Estimates, from a fitted model

# ML-estimated electrical resistivity ρ [μΩ cm]; ML-estimated H_V [GPa]
DyNi2Ge2 40.9 4.2
BaPt2Al9 27.7 6.5
cubic TaNiTe [P2_13, #198] 128 4.6
CeInSn 116 2.2
YNi2B2 37.9 11
HfV6C6 76 19
CaCr2As2 51 3.8
orthorhombic Mn2CuB2 [Cmmm, #65] 136 10